These calculated values have been blurred a little, so none is exact.

Evaluating the CBM of In0.125Al0.625Ga0.25N relative to Al0.1875Ga0.8125N for the Al0.1875Ga0.8125N–In0.125Al0.625Ga0.25N heterointerface on GaN(0001) with approximate HSE06 with spin–orbit coupling gives 0.0 eV.
Question: For Mg in place of Ge at the interface of GaAs on Ge(110) (1.46×10¹⁴ per cm²), what is the energy on the substitutional site in the fourth atomic layer of Ge relative to the main interface site in approximate DFT (r2SCAN)? Answer: about 0.4 eV.
In approximate hybrid DFT (HSE06), the energy to transfer the dopant from the Al0.25Ga0.75As interior to the interface associated with N_As at the Al0.25Ga0.75As/GaAs(001) interface (1.56·10¹⁴ at./cm²) is -0.03 eV.
Result for Pd migration by the interstitial mechanism in SiO2 (P3221, α-quartz, charge +1, unpaired electrons: 1), approximate hybrid DFT (HSE06) level, E_m along [0 0 1]: about 0.5 eV.
